Surrogate-model predictions

formula  space group  system  theory  diffusion barrier [eV]
SiC  P63mc  Hf_Si-V_Si pair, q = -2, 4H  ML-predicted r2SCAN  3.82